Machine-learning estimates, not calculations

At the ML-HSE06 level, the Si_N-Y_Ga pair in wurtzite GaN (space group P63mc) shows a reaction energy gain for Si_N(+3) + Y_Ga(0) → Si_N–Y_Ga(+3) of 0.87 eV. At the estimated HSE06 level, a nearest-neighbor pair of a vacancy on the N site and a Sn atom occupying a Si site in orthorhombic Si2N2O (remark: shallow levels aren't counted) shows a transition level above valence band (0/-1) of 3.21 eV. At the surrogate HSE06 level, diffusing Ru interstitials in the +3 charge state in HfO2 (polar orthorhombic) shows a migration barrier of 3.36 eV. According to estimated HSE06, a nearest-neighbor pair of gallium replacing a zinc atom and iron on the zinc site in B4 ZnO has a binding energy of the +1 complex of 0.02 eV. According to ML-predicted HSE06, a nearest-neighbor pair of an As_La substitution and an Al_La substitution in hexagonal La2O3 (space group P-3m1) has a binding energy of the neutral pair of 0.38 eV. At the ML-estimated HSE06 level, one I atom in place of a host O atom directly beside Cd on the Zr sublattice in monoclinic ZrO2 shows a neutral-state association energy of 5.24 eV. According to ML-HSE06, the nearest-neighbour configuration of a single Sc atom replacing Ga and interstitial F in β-Ga2O3 (space group C2/m) has a binding energy (positive if they attract) (Sc_Ga(0) + F_i(0) → Sc_Ga–F_i(0)) of 0.46 eV. At the ML-predicted HSE06 level, Zn on the Ga site beside Cd at a Ga site in zinc-blende GaAs (space group F-43m) shows a binding energy (attraction positive) for Cd_Ga(-1) + Zn_Ga(-1) → Cd_Ga–Zn_Ga(-2) of -0.3 eV. According to surrogate HSE06, C at a Zn site next to a H_i interstitial in zinc-blende ZnTe has a binding energy (Fermi level at mid-gap) of 1.69 eV. At the ML-predicted HSE06 level, a single Si atom replacing Zn and the Na-on-Ga substitution on neighbouring sites in InGaZnO4 (space group P2/m) (an ordered alloy) (remark: shallow levels aren't counted) shows a +1/0 charge-state transition energy above the VBM of 0.53 eV. According to ML-predicted HSE06, La substituting for Al in the first coordination shell of Cd at a site normally held by Al in corundum (Al2O3) (remark: shallow levels aren't counted) has a transition level for 0/-1 relative to the VBM of 1.54 eV. At the estimated HSE06 level, the Fe_Al substitutional defect and substitutional Sn on the Al site side by side in 2H-AlN (remark: shallow levels aren't counted) shows a E(0/-2) − E_VBM of 4.9 eV. At the estimated HSE06 level, a complex of I replacing a Si atom and Te at a C site in 4H-SiC shows a fixed-charge binding energy (q = +5) of -2.46 eV. At the ML-HSE06 level, Al on Ga's site next to Hf on Ga's site in In0.5Ga0.5As, with In and Ga in alternate (001) planes (the real alloy is mostly random) shows a fixed-charge binding energy (q = +1) of -0.02 eV. At the ML-estimated HSE06 level, W substituting for La next to the Zn_La substitutional defect in rhombohedral perovskite LaAlO3 (remark: shallow levels aren't counted) shows a -3/-4 level relative to the VBM of 5.13 eV. At the ML-predicted HSE06 level, one Li atom in an interstitial position and Si on the O sublattice on neighbouring sites in α-quartz SiO2 shows a fixed-charge binding energy for Si_O(+2) + Li_i(+1) → Si_O–Li_i(+3) of -1.22 eV. At the ML-HSE06 level, the nearest-neighbour configuration of an interstitial H atom and P on the C sublattice in diamond (C) shows a binding energy (positive if they attract) (P_C(+1) + H_i(+1) → P_C–H_i(+2)) of -1.22 eV. According to surrogate HSE06, As on Ge's site next to C on O's site in rutile GeO2 has a binding energy evaluated at the conduction band's bottom of 1.57 eV. At the ML-estimated HSE06 level, a nearest-neighbor pair of substitutional Fe on the B sublattice and C at a N site in bulk hexagonal BN (remark: shallow levels aren't counted) shows a E_C − ε(+1/0) of 5.07 eV. According to ML-HSE06, interstitial Ni in the first coordination shell of substitutional Zn on the Y site in cubic Y2O3 (space group Ia-3) has a neutral binding energy of 3.26 eV. According to ML-estimated HSE06, In occupying one Zn site directly beside Nb occupying one Zn site in cubic ZnSe (remark: shallow levels aren't counted) has a (+2/+1) level measured from the valence band maximum of 1.58 eV. At the estimated r2SCAN level, vacancy-mediated Be diffusion in Ni (space group Fm-3m) (fcc, on Ni's site, paired with a vacancy of Ni) shows an energy barrier for diffusion (excluding formation) of 1.06 eV. According to ML-predicted HSE06, In replacing a Si atom next to Zr in place of one Hf atom in HfSiO4 (space group I41/amd) has a neutral complex dissociation energy of 0.13 eV. According to surrogate HSE06, Na on Mg's site next to Zn on Mg's site in rock-salt MgO (remark: shallow levels aren't counted) has a 0/-1 level, VBM-referenced of 1.44 eV.